ML-r2SCAN+rVV10 gives Br4C2Cs2Nb in #139 a max. phononic bandgap width of 1120 cm^-1.
ML-r2SCAN+rVV10 gives CdIn2S2Se2 in #5 a max. phononic bandgap width of 46 cm^-1.
ML-r²SCAN predicts that CrGa3Ru2Y2Zn15 in #119 has a max. phononic bandgap width of 1 cm^-1.
ML-r²SCAN predicts that gallium tantalate in #14 has a max. phononic bandgap width of 23 cm^-1.
ML-r2SCAN+rVV10 predicts that Cl6H2Pu in #15 has a max. phononic bandgap width of 1736 cm^-1.
ML-r2SCAN+rVV10 gives FeVO2 in P-4m2 a max. phononic bandgap width of 31 cm^-1.
ML-r²SCAN gives Fe6NiPt in #82 a max. phononic bandgap width of 3 cm^-1.
ML-r2SCAN+rVV10 predicts that BiGdSe3 in #11 has a max. phononic bandgap width of 0 cm^-1.